Surrogate-model predictions

tetragonal MoO2(100) deposited on Y3GaO6(110) by ML-predicted r²SCAN+rVV10 (remark: this method failed a lab check: work of separation) -> interfacial work of separation 0.99 J/m²
KTaO3(100) deposited on Ge(100) by ML-predicted r²SCAN+rVV10 -> interfacial work of separation 1.27 J/m²
TiGe2(001) deposited on Ru(10-11) by ML-predicted r²SCAN+rVV10 -> interfacial work of separation 4.84 J/m²
Na2Te(110) deposited on ScAlO3(001) by ML-predicted r²SCAN+rVV10 -> interfacial work of separation 0.92 J/m²